Estimates for ideal, clean interfaces

formula & method & W$_{sep}$ [J/m2] \\
\hline
P-43m Cu3TaSe4(110) on Pnma LaCrO3(100) & ML-predicted r2SCAN+rVV10 & 0.95 \\